Estimates, from a fitted model

Columns: ML-estimated band gap [electron volts]; ML-estimated enthalpy of formation from the elements [eV/atom]; ML-estimated mean atomic volume [Å³ per atom]; ML-estimated bulk modulus B [gigapascals]; ML-estimated dielectric constant
As1 N1 Sr3 1.2, -1.1, 26.0, 55, 30.2
Rb4BaLiAsS6 2.6, -1.3, 30.0, 21.5, 8.4
K0.17Cs0.83ErS2 3.8, -2.1, 28.0, 46.4, 10.8
NaAuCl4O12 3.2, -0.25, 15.04, 17.0, 5.4
Bi1 Fe2 O6 Tb1 (#62) 1.8, -2.2, 12.02, 155, 38.6
Cd3 Ge2 Na2 S8 2.9, -0.8, 24.1, 32.7, 9.2
Eu2 O1 S6 Si2 Zn1 2.6, -1.7, 21.9, 53, 9.1
La0.864Y0.096CoO3 0.59, -2.6, 11.12, 156, 23.6